{"compound": "SmSF(001) on a Gd₃GaO₆(110) substrate", "method": "ML-r²SCAN+rVV10", "shortest interatomic distance across the interface [Å]": 2.29}